ML-r2SCAN meta-GGA predicts that Mg$_5$Si$_2$ (No. 72) has a ρ(300 K) of 31 μΩ cm.